Estimated by a model fitted to DFT

ML-estimated HSE run on beta-Si3N4 [P6_3/m], nearest-neighbor V_Si–B_Si pair finished: binding energy (positive if they attract) (between neutral defects) = 1.29 eV